Estimates, from a fitted model

compound | ML-estimated elastic constant C44 [gigapascals]
RbBaF₃ is 14.0
ZrSiS₄ is 21.5
Ti₀.₂Sc₀.₈N is 185
Ga3.1Rh0.9 (space group Im-3m) is 62
Zr₂ZnAg₆F₁₆ is 11.6
Co₀.₇₁Fe₀.₂₉ is 113
molybdenum monocarbide is 246
InCuF5 is 30.4
LaBr₄ (space group Pa3̄) is 9.7
potassium calcium trifluoride is 20.5
FeCeNi is 33.8
strontium diboride is 60
Eu₂Pd₄Rh₃ is 58
cesium metatantalate is 34.7
Sr₆ZrO₈ is 60
PbMg0.77P0.23O3 is 46.9
Hf(TeO₄)₂ is 106
Cs2Ga5Ni is 12.4
DySi₀.₆Ga₂.₄ is 52
CrMnNi (space group Fm-3m) is 107
Sn₀.₈Ga₀.₂ is 17.6
Ca₃MgNb₂O₉ is 84
Y4Sn3 (space group I-43d) is 34.4
As₀.₄P₀.₆ is 6.3
Hf0.4Zr0.6C0.967 is 175
Ni0.95Cr0.05 is 134
ScAl₅ is 52